Surrogate-model predictions for known or invented materials (not simulated directly).

When Lu2Be2NbAl3O12 in Pnma is calculated with ML-HSE06, the predicted band gap is 5.1 eV.

When the (101) facet of La4Ru2Zn3 in C2/m is calculated with ML-r2SCAN, the surface energy is 0.9 J/m2.